At the ML-r²SCAN level, the (001) surface of Hf2N2S (space group Immm) (from the bulk band edges) shows an ionization potential (IP) of 6.54 eV.

According to ML-r²SCAN, orthorhombic GaAl2BO6 (space group Pna2_1) has an electronic contribution to the dielectric constant of 3.21.

At the ML-r²SCAN level, silicon lanthanum oxynitride glass (La/(Si+La) = 0.28, N/(N+O) = 0.35) (remark: a learned potential made the glass) shows an estimated gap with tail states of 3.30 eV.

According to ML-r²SCAN+rVV10 with HSE06 band edges, monolayer PdS2 on TiC(100) (remark: this method failed a lab check) has a ΦBn of 0.59 eV.

According to ML-HSE, monoclinic Ba9Sr3Mo4N16 (space group C2/m) has a heat of formation of -0.89 eV/atom.

According to ML-r²SCAN, the (010) monoclinic LiScMn2Fe3Ru surface (space group Cm) has a WF of 3.84 eV.

At the ML-r²SCAN level, the (114) surface of Zn2SnSi2As2S (space group P-4m2) shows a surface energy per unit area of 0.67 J/m².

According to ML-RPBE, the (010) surface of Ca5N3 (space group Cmcm) has a ΔE_O (RPBE) of -1.60 eV.